Approximate values from a learned model for real and hypothetical materials (not calculations)

| Compound | Theory | Remark | Unrelaxed work of adhesion [J m-2] |
|---|---|---|---|
| amorphous ZrO$_2$ with a largely disordered AlY metal gate, with 7 O/nm² at the interface | ML-r2SCAN meta-GGA | a learned potential made the glass | 3.7 |
| amorphous HfSiO$_4$ with a crystalline W$_3$Y metal gate, with 7 O/nm² at the interface | ML-r2SCAN meta-GGA | a learned potential made the glass | 2.1 |
| amorphous HfO$_2$ with a HfSi metal gate, with 7 O/nm² at the interface | ML-r2SCAN meta-GGA | a learned potential made the glass | 3.3 |
| amorphous ZrO$_2$ with a crystalline VWN$_2$ metal gate, with 2 O/nm² at the interface | ML-r2SCAN meta-GGA | a learned potential made the glass | 3.2 |
| amorphous ZrO$_2$ with a Ti$_3$Rh metal gate | ML-r2SCAN meta-GGA | a learned potential made the glass | 4.2 |
| amorphous Al$_2$O$_3$ with a crystalline WGd metal gate | ML-r2SCAN meta-GGA | a learned potential made the glass | 3.5 |
| amorphous HfO$_2$ with a Ti$_3$Hf metal gate | ML-r2SCAN meta-GGA | a learned potential made the glass | 4.1 |
| Re3Hf on amorphous SiO2 | ML-r2SCAN meta-GGA | a learned potential made the glass | 2.4 |
| SiHf on amorphous HfO2 with 7 O/nm² between them | ML-r2SCAN meta-GGA | a learned potential made the glass | 3.0 |
| amorphous Al$_2$O$_3$ with a crystalline Zr$_3$MoC$_4$ metal gate, with 7 O/nm² at the interface | ML-r2SCAN meta-GGA | a learned potential made the glass | 1.8 |
| amorphous Al$_2$O$_3$ with an Al$_3$Ag metal gate | ML-r2SCAN meta-GGA | a learned potential made the glass | 1.5 |
| amorphous Al$_2$O$_3$ with a largely disordered Hf$_3$Be metal gate | ML-r2SCAN meta-GGA | a learned potential made the glass | 4.2 |
| Os3Pt on amorphous Al2O3 | ML-r2SCAN meta-GGA | a learned potential made the glass | 1.5 |
| amorphous SiO$_2$ with a largely disordered CdTa metal gate | ML-r2SCAN meta-GGA | a learned potential made the glass | 1.1 |
| amorphous SiO$_2$ with a Zr$_3$Ba metal gate | ML-r2SCAN meta-GGA | a learned potential made the glass | 2.3 |
| amorphous SiO$_2$ with a largely disordered OsAl metal gate | ML-r2SCAN meta-GGA | a learned potential made the glass | 1.6 |